CaYCuO3Cl in P4/nmm
functional: ML-r2SCAN meta-GGA
estimated band gap: 0.53 eV

Sc₂GeO₅ in C2/c, interchange of one Sc atom and one Ge atom, charge: 0
functional: ML-r2SCAN meta-GGA
energy to exchange two nearby atoms: 2.13 eV